Estimated by a model fitted to DFT

| formula | method | work of separation [J/m²] |
|---|---|---|
| tetragonal InBi(001)/monoclinic ZrTe₃(001) | estimated r2SCAN+rVV10 | 0.32 |